These calculated values have been blurred a little, so none is exact.

Result for the antimony (0001)–1L tin diselenide interface, approximate r2SCAN+rVV10 level, unrelaxed work of adhesion: 0.27 J/m^2.
Estimated (0/2+) level relative to the valence band maximum for F_O-Hf_Y in cubic yttrium oxide (Ia3̄) (approximate r2SCAN): 3.54 eV.
The entry for Al_Ge-Al_Ge in alpha-quartz germanium dioxide (remark: the host may rearrange around Al_Ge–Al_Ge(0)) records the approximate HSE06 pairing energy (energy released on pairing) for neutral pair from neutral constituents as 0.69 eV.
In the case of Y_Sn-Hᵢ in α-tin monoxide, the pairing energy (energy released on pairing) for neutral pair from neutral constituents from approximate HSE06 is about 1.3 eV.
Checked the approximate r2SCAN energy barrier for migration within the (0 0 1) plane for Zn migration by the interstitial mechanism in La2O3 (P-3m1, hexagonal, charge 0) and got 0.77 eV.
Based on approximate PBE0, the pairing energy (energy released on pairing) for Hf_In[+] + Va_O[2+] ⇌ (Hf_In-Va_O)[3+] for Hf on In's site next to a vacancy of O in InGaZnO4 (P2/m, an ordered alloy) is estimated at -0.51 eV.
With the approximate r2SCAN (Ansatz, on a learned potential's structure, coarse mesh) functional, the segregation energy normalized by the number of defects for a Σ9(114) grain boundary in W with O in hole 1, in a 2-fold cell works out to about -2.63 eV.
